monoclinic GeSe3S (P21, No. 4), N atom occupying a Se lattice site | ML-r2SCAN with HSE06 band edges (remark: further charges may be stable) | E(0/-1) - E_VBM 0.93 eV
Pmc21 ScAlN2(010) [wurtzite (10-10)] on I4/mmm Rh2Al(112) | ML-r2SCAN+rVV10 (remark: this method failed a lab check) | work of separation W_sep 2.86 J m⁻²
Sr2YNb4S2O3 (I4/mmm) | ML-DFT (PBEsol) | shear modulus of elasticity 63 GPa
Cd impurity in Cu at T = 500 K | ML-r2SCAN meta-GGA | grain boundary segregation free energy -0.51 eV
F-43m ZnSe(110) on Fm-3m Li2Te(111) | ML-r2SCAN+rVV10 (remark: this method failed a lab check) | work of separation W_sep 0.28 J m⁻²
non-crystalline Ta0.94Zn0.06O2.41 | ML-r2SCAN+rVV10 (remark: a learned potential made the glass) | modulus of elasticity in tension 93 GPa
hexagonal Na2Se2 (P63/mmc, No. 194) | ML-r2SCAN meta-GGA | ε_∞ 4.75
interface of AlAsP (P fraction 0.125) with InAlP (In fraction 0.9375) on MgS(110) | ML-HSE06 + SOC (remark: this method failed a lab check) | valence band discontinuity ΔE_v (positive if higher in the first layer) -0.27 eV
Fm-3m ZrN(100) on I-42d MgGeP2(100) | ML-r2SCAN+rVV10 (remark: this method failed a lab check) | work of separation W_sep 1.49 J m⁻²
orthorhombic Ca4Pt (Cmce, No. 64), neutral Pt-site vacancy, Pt-rich | ML-r2SCAN+rVV10 | formation enthalpy 2.88 eV
body-centered cubic Mo, dilute Ga solute | ML-r2SCAN meta-GGA | solution energy relative to the elemental solute -0.22 eV
a-SiO2/(Cs,Ra)O_x/a-HfO2 (Cs:Ra = 50:50 in the interlayer) | ML-r2SCAN meta-GGA (remark: a learned potential made the glass; this method failed a lab check; the HfO2 is largely crystalline) | ΔV_th -1.801 V